{"compound": "LiSnAs", "space_group": "P63mc", "method": "ML-r²SCAN+rVV10", "remark": "without LO-TO splitting", "highest zone-center phonon [cm-1]": 329}
{"compound": "(010) Zn4In2Ga5 surface", "space_group": "C2/m", "method": "ML-r²SCAN", "surface energy [J/m2]": 0.6}
{"compound": "Mg3La deposited on a-SiO2", "method": "ML-r²SCAN", "remark": "a learned potential made the glass", "unrelaxed work of separation [J/m²]": 1.7}
{"compound": "Ni3ZnGa2", "space_group": "P4/mmm", "system": "neutral missing nickel atom, Ni-rich chemical potentials", "method": "ML-r²SCAN", "formation energy [eV]": 0.5}
{"compound": "Gd3InN2", "space_group": "P6_3/mmc", "method": "ML-r²SCAN", "formation energy [eV/atom]": -1.3}
{"compound": "Nb3AgMo2O14", "space_group": "Fddd", "method": "ML-HSE", "electronic permittivity": 4.8}
{"compound": "Zn", "space_group": "Fm-3m", "system": "dilute Ga solute", "method": "ML-r²SCAN", "heat of solution from its element [eV]": 0.2}
{"compound": "amorphous Y60Te40 oxide", "method": "ML-r²SCAN+rVV10", "remark": "a learned potential made the glass", "formation energy [eV/atom]": -2.7}
{"compound": "Cs4Rb2V2Cl3F9", "space_group": "Ibca", "method": "ML-r²SCAN+U+rVV10", "electron effective mass [m_e]": 43}
{"compound": "TiNi2Ga/3C-SiC (110) stack", "method": "ML-r²SCAN with HSE06 band edges", "remark": "this method failed a lab check", "electron barrier [eV]": 0.6}
{"compound": "PbTi3O7 (001)/ZnSe (110) interface", "method": "ML-r²SCAN+rVV10", "remark": "this method failed a lab check", "work of separation [J/m²]": 0.6}
{"compound": "Sr2Ag2SeSF2", "space_group": "P4mm", "method": "ML-r²SCAN", "electronic permittivity by r2SCAN": 4.9}
{"compound": "Sr3Pb2O5(OH)4 (2L)", "method": "ML-r²SCAN+rVV10", "remark": "this method failed a lab check", "work of separation [J/m²]": 0.49}
{"compound": "cubic C (100) on top of SrGd2O4 (001)", "method": "ML-r²SCAN+rVV10 with HSE06 band edges", "remark": "4f levels left out", "valence offset (film less substrate) [eV]": 1.7}
{"compound": "Ag (110) contact on PbSe (110)", "method": "ML-r²SCAN+rVV10 with HSE06 band edges", "remark": "this method failed a lab check", "electron barrier [eV]": -0.2}
{"compound": "Au solute in Ni at 550 K", "method": "ML-r²SCAN", "free energy of segregation to grain boundaries [eV]": -0.6}